Surrogate-model predictions

estimated HSE06 predicts that a nearest-neighbor pair of a tantalum atom occupying a silicon site and indium on the silicon site in β-Si3N4 (remark: shallow levels aren't counted) has a transition level above valence band (-1/-2) of 5.01 eV.

ML-estimated HSE06 gives a complex of P replacing an O atom and a Sc atom occupying a Ge site in quartz-type GeO2 (remark: shallow levels aren't counted) a transition level above valence band (-1/-2) of 4.56 eV.

ML-predicted HSE06 predicts that Ti substituting for W next to Ti replacing a W atom in 2H-WSe2 (remark: shallow levels aren't counted) has a ε(-1/-2) above the valence band maximum of 0.54 eV.

ML-HSE06 predicts that the V_Ga-Zn_i complex in InGaZnO4 [P2/m] (an ordered alloy) (remark: shallow levels aren't counted) has a E(+3/+2) − E_VBM of 0.12 eV.

ML-predicted HSE06 gives B on Hf's site next to Na on Zr's site in HfZrO4 [Pc] (an ordered alloy) (remark: shallow levels aren't counted) a ε(-2/-4) above the valence band maximum of 2.07 eV.

ML-HSE06 predicts that a single Hf vacancy next to N at an interstitial site in monoclinic HfO2 [P21/c] (remark: shallow levels aren't counted) has a ε(+3/+1) above the valence band maximum of 0.93 eV.

ML-HSE06 predicts that substitutional B on the N site adjacent to Sc at a site normally held by B in hexagonal BN (remark: shallow levels aren't counted) has a +3/+2 level relative to the VBM of 0.34 eV.

ML-HSE06 predicts that Li at an interstitial site in the first coordination shell of the Nb_Ti substitutional defect in rutile TiO2 (remark: shallow levels aren't counted) has a (+2/+1) level measured from the valence band maximum of 3.16 eV.

ML-estimated HSE06 predicts that the Ga_Zn substitutional defect in the first coordination shell of Zn on the S sublattice in zinc-blende ZnS (remark: shallow levels aren't counted) has a transition level for +1/0 relative to the VBM of 2.23 eV.

ML-estimated HSE06 predicts that the V_Ge-C_i pair in diamond-cubic Ge (remark: shallow levels aren't counted) has a location of ε(0/-1) above the valence band edge of 0.32 eV.

ML-predicted HSE06 gives one Si atom in place of a host C atom next to the Fe_i defect in 4H-SiC [P63mc] (remark: shallow levels aren't counted) a +2/+1 thermodynamic level (from VBM) of 0.99 eV.

ML-HSE06 predicts that a pair made of a vanadium-for-germanium substitution and a platinum-for-germanium substitution in zinc-blende SiGe (ordered alloy phase) (remark: shallow levels aren't counted) has a (-1/0) thermodynamic transition level above the valence band edge of 0.5 eV.

estimated HSE06 predicts that the Be_i defect next to P occupying one O site in Si2N2O [Cmc21] (remark: shallow levels aren't counted) has a +1/-1 ionization level above the VBM of 4.97 eV.

estimated HSE06 gives the first-neighbour pair formed by C on the O sublattice and Y on the La sublattice in hexagonal La2O3 (remark: shallow levels aren't counted) a position of the -1/-2 level above the VBM of 3.65 eV.

surrogate HSE06 gives Ga occupying one Al site immediately neighbouring one P atom in place of a host N atom in wurtzite AlN (remark: shallow levels aren't counted) a +3/+2 charge-state transition energy above the VBM of 0.25 eV.

ML-estimated HSE06 predicts that a nearest-neighbor pair of Cl on the O site and substitutional Ca on the Sc sublattice in cubic Sc2O3 [Ia-3] (remark: shallow levels aren't counted) has a transition level above valence band (-1/-2) of 5.67 eV.